{"compound": "Ag₂Ga₂Se₃Te", "space_group": "C2", "method": "ML-DFT-r2SCAN", "calculated density [g/cm^3]": 5.70}
{"compound": "Ag₅CoV₄", "space_group": "Pmmm", "method": "ML-DFT-r2SCAN", "calculated density [g/cm^3]": 8.62}